Estimated by a model fitted to DFT

Ama2 Sr2SnS4(010) on Pnma ThS2(011) by surrogate r2SCAN+rVV10 -> work of separation W_sep 0.86 J/m^2